| crystal | symmetry | theory | shear elastic modulus [GPa] |
|---|---|---|---|
| K3TlNbO3F3 | Aem2 | ML-r2SCAN+rVV10 | 23.9 |